Machine-learning estimates, not calculations

Compound	Functional	Remark	Interfacial work of separation [J m⁻²]
Fe3Al2Si4(021)/ZnGeAs2(110) interface	ML-r2SCAN+rVV10	this method failed a lab check: work of separation	1.7
ErMg(110)/TaO2(110) interface	ML-r2SCAN+rVV10	-	2.8
Fm-3m TaC(100) on Im-3m Cr(100)	ML-r2SCAN+rVV10	-	2.5
Sr(0001)/RuO2(101) interface	ML-r2SCAN+rVV10	-	2.8
Ag2F(10-10)/ZnSe(100) interface	ML-r2SCAN+rVV10	this method failed a lab check: work of separation	1.3
SrCl2(110)/KTbS2(10-14) interface	ML-r2SCAN+rVV10	-	0.5
YMg(100)/TaSi2(10-11) interface	ML-r2SCAN+rVV10	-	3.2
TlErS2(0001)/CsN3(100) interface	ML-r2SCAN+rVV10	-	0.2